## Cu$_{2}$ZnSiS$_{4}$ (space group I$\bar{4}$2m), substitutional rhodium impurity at the zinc site ($\mathrm{Rh_{Zn}}$), growth conditions most conducive to defect formation
ML-r²SCAN with HSE06 band edges results
remark: further charges may be stable
formation energy with the Fermi level at midgap: 1.02 eV

## Bi16O25 (space group I-42m), interstitial O
an ML model of the study of a defect (r²SCAN, against HSE06's band edges) results
remark: further charges may be stable
defect formation energy E$_{f}$ (E$_{F}$ at midgap, most favorable chemical potentials): 0.35 eV